Output of a DFT surrogate for materials that may not exist (not first-principles results):

With ML-r²SCAN+rVV10, we obtain for InS(010) deposited on AlInP2(001) [zincblende (100)] (remark: this method failed a lab check) a work of separation of 0.89 J/m².
Calculations on MgAu(100) deposited on TeO2(110) with ML-r²SCAN+rVV10 (remark: this method failed a lab check) yield a work of separation of 2.36 J/m².
With ML-r²SCAN+rVV10, we obtain for TaC(100) deposited on SbI3(0001) (remark: this method failed a lab check) a work of separation of 0.49 J/m².
With ML-r²SCAN+rVV10, we obtain for Ba4Sb2O(101) deposited on NdSb(100) (remark: this method failed a lab check) a work of separation of 0.65 J/m².